ML estimates for real and hypothetical materials (not first-principles results)

trigonal Ag2InGaO4 (P-3m1), Sr-for-Ag substitution / ML-r2SCAN with HSE06 band edges (remark: further charges may be stable) / (0/+1) CTL above the VBM 1.7 eV
TaZr on top of a-ZrO2 / ML-r2SCAN (remark: a learned potential made the glass; this method failed a lab check) / eWF 3.8 eV